ML-DFT-r2SCAN gives crystalline NbYC2 on amorphous HfO2 (remark: a learned potential made the glass; this method failed a lab check) an effective gate work function φ_m,eff of 3.91 eV.
ML-r2SCAN+rVV10 predicts that Zn3TeS2 [Cmc21] has a G-modulus of 31.3 GPa.
an ML model of a learned potential predicts that Y-Ge-O-N glass (cation ratio Y:Ge = 60:40, N/(N+O) = 0.39) has a mass density of 4.84 g/cm^3.
ML-DFT-r2SCAN predicts that crystalline Ga3Lu on an a-ZrO2 substrate (remark: a learned potential made the glass; this method failed a lab check) has an effective gate work function φ_m,eff of 3.67 eV.